Machine-learning estimates, not calculations

[ML-r2SCAN+rVV10] La(0001) [P6_3/mmc]/Ag(100) [Fm-3m] junction: W_sep = 2.1 J/m2
[ML-r2SCAN+rVV10] LaMg3(111) [Fm-3m]/CeO2(111) [Fm-3m] junction (remark: this method failed a lab check: work of separation): W_sep = 2.1 J/m2
[ML-r2SCAN+rVV10] Ti2InN(0001) [P6_3/mmc]/Pt(100) [Fm-3m] junction: W_sep = 6.6 J/m2
[ML-r2SCAN+rVV10] P63mc AlN(0001)B on P63/mmc MoS2(0001): W_sep = 0.6 J/m2
[ML-r2SCAN+rVV10] SmRh(100) [Pm-3m]/Yb(100) [Fm-3m] junction: W_sep = 2.8 J/m2
[ML-r2SCAN+rVV10] Fe3Al(100) [Fm-3m]/RuSe2(100) [Pa-3] junction (remark: this method failed a lab check: work of separation): W_sep = 2.7 J/m2
[ML-r2SCAN+rVV10] WSi2(110) [I4/mmm]/CdTe(111)B [F-43m] junction (remark: this method failed a lab check: work of separation): W_sep = 1.5 J/m2
[ML-r2SCAN+rVV10] Ni3Se2(11-20) [R32]/Ag2GeO3(001) [P2_12_12_1] junction (remark: this method failed a lab check: work of separation): W_sep = 2.1 J/m2
[ML-r2SCAN+rVV10] TlInTe2(110) [I4/mcm]/LiF(100) [Fm-3m] junction: W_sep = 0.1 J/m2
[ML-r2SCAN+rVV10] In(101) on top of graphite-structured C(0001) (remark: this method failed its lab check): W_sep = 0.2 J/m2
[ML-r2SCAN+rVV10] NiB(010) [Cmcm]/Cu2ZnGeTe4(100) [I-4] junction (remark: this method failed a lab check: work of separation): W_sep = 1.3 J/m2
[ML-r2SCAN+rVV10] I4/mmm Gd2BiO2(001) on Pca21 PtGeSe(100) (remark: this method failed a lab check: work of separation): W_sep = 2.6 J/m2